compound & space group & functional & remark & result \\
\hline
Nb$_3$GeBr$_7$ & P3m1 & ML-r²SCAN and r²SCAN+rVV10 & - & static dielectric constant 8 \\
a-Ni-Si-P (19 at.% Si and 16 at.% P, balance Ni) & - & ML-r2SCAN & a learned potential made the glass; the modulus is about 15% above a fully relaxed glass's & Young's modulus 134 GPa \\